# Values estimated by a neural network for possibly hypothetical materials (not calculations)

Crystal & Symmetry & System & Functional & Remark & Result \\
\hline
Pnma YScO3(001) on P42/mnm MgSb2O6(100) & - & - & ML-r2SCAN+rVV10 with HSE06 band edges & - & Ev(YScO3) - Ev(MgSb2O6) 0.2 eV \\
C7H7Br2CuNO & P-1 & - & ML-r2SCAN+rVV10 & - & electron effective mass 20 mₑ \\
TaPO4·2H2O & P21/c & - & ML-r²SCAN & without LO-TO splitting & highest phonon wavenumber at q = 0 (without LO–TO splitting) 3515 cm^-1 \\
interface between CuRe and amorphous Al2O3 & - & - & ML-r²SCAN & a learned potential made the glass; this method failed a lab check & effective work function (EWF) 4.1 eV \\
Ga7Sb21S42IO2 & R-3 & - & ML-r2SCAN+rVV10 & - & predicted band gap 0.0 eV \\
SrAg2Te2(2 1 0) surface & Pnma & - & ML-r²SCAN & - & IP 4.8 eV \\
AgCrP2Se6 & C2/c & (010) surface & ML-r2SCAN+rVV10 & - & specific surface energy 0.4 J/m2 \\
Cs2Si5Ge4H8 & I4mm & - & ML-r²SCAN & - & hole effective mass 0.8 mₑ \\
amorphous Co8Ni71P21 & - & - & ML-r²SCAN & a learned potential made the glass & volumetric mass density 8.2 g cm⁻³ \\
Cs3Tb2TaTe4Se3 & Pnnm & - & ML-r2SCAN+rVV10 & without LO-TO splitting & highest phonon wavenumber at q = 0 (without LO–TO splitting) 237 cm^-1 \\
La2ScAlO6 & P21/c & Cl_O & ML-HSE06 & further charges may be stable & (0/1-) level relative to the valence band maximum 5.7 eV \\
amorphous SiO2/HfO2 with an oxide layer of 50% Nd and 50% Sc, at 3.6×10¹⁴ cations/cm² & - & - & ML-r²SCAN & a learned potential made the glass; this method failed a lab check; the HfO2 is largely crystalline & threshold voltage shift -0.38 V \\
monoclinic La2SiO5(100)/tetragonal CdZnTe2(100) [zincblende (110)] interface, fit 3 & - & - & ML-r2SCAN+rVV10 & this method failed a lab check & work of separation per unit area 0.6 J/m2 \\
Mg4TeSe3 & Pmn21 & at 300 K & ML-r²SCAN & - & lattice thermal conductivity without isotope scattering 11 W/(m K) \\
monoclinic ZrTe3(001)/tetragonal AlGaAs2(100) [zincblende (110)], fit 3 & - & - & ML-r2SCAN+rVV10 with HSE06 band edges & this method failed a lab check & Schottky barrier to the conduction band 1.4 eV \\
TaPd2(1 0 1) surface & I4/mmm & - & ML-r²SCAN & - & workfunction 4.7 eV \\
Fe(110)/Li-terminated LiAlO2(101) (γ-LiAlO2 structure) interface & - & - & ML-r2SCAN+rVV10 with HSE06 band edges & - & Schottky barrier to the conduction band 2.2 eV \\
Y2AgGe2 & P4/mbm & - & ML-r²SCAN & without LO-TO splitting & highest phonon wavenumber at q = 0 (without LO–TO splitting) 233 cm^-1 \\
Zr & P6/mmm & dilute solid solution of palladium & ML-r²SCAN & - & impurity solution energy relative to its pure element -0.6 eV \\
La2Mn3Ga7Co3Pt15 & Cmmm & - & ML-r²SCAN & - & rigidity modulus 66 GPa \\
Ti5Ga9Co10 & P2/m & neutral V_Ga, at the Ga-rich extreme & ML-r²SCAN & - & formation energy 1.6 eV \\
ζ-Fe2N-type W2C(101)/cubic Bi4Si3O12(100) interface & - & - & ML-r2SCAN+rVV10 & this method failed a lab check & work of separation per unit area 2.3 J/m2 \\
KTaO3/AgNbO3 on LaGaO3(001) & - & - & an ML model of a dielectric-dependent hybrid + spin-orbit coupling & this method failed a lab check & Ec(AgNbO3) - Ec(KTaO3) -0.6 eV \\
Bi2Te3 & R-3m & N_Te & ML-HSE06 & further charges may be stable & (0/1-) level relative to the valence band maximum 0.0 eV \\
GaSb–InAlAs (37.5% In) heterointerface, strained to In0.75Ga0.25Sb (001) & - & - & ML-HSE06 + spin-orbit coupling & this method failed a lab check & Ec(In0.375Al0.625As) - Ec(GaSb) -0.1 eV \\
ZnTi(AsO4)2 & C2/m & - & ML-r²SCAN & - & ε_elec from r2SCAN 4.1 \\
Sm3Sc4GeS12 & R-3 & - & ML-rev-vdW-DF2 & 4f levels left out & predicted band gap 0.0 eV \\
hexagonal Hf(10-11)/cubic ZnGa2O4(111) & - & - & ML-r2SCAN+rVV10 with HSE06 band edges & this method failed a lab check & Schottky barrier to the conduction band -0.1 eV \\
ordered ZrIn0.125Ga0.875 & Ibca & - & ML-HSE06 & - & predicted band gap 0.0 eV \\
YOF(0001) surface & R-3m & - & ML-r²SCAN & - & IP 6.8 eV \\
Ge3SbI2F7 & P-1 & - & ML-r2SCAN+rVV10 & - & predicted band gap 2.9 eV \\
C4H6RbN3O6 & P-1 & - & ML-r2SCAN+rVV10 & - & ΔEf -0.7 eV atom⁻¹ \\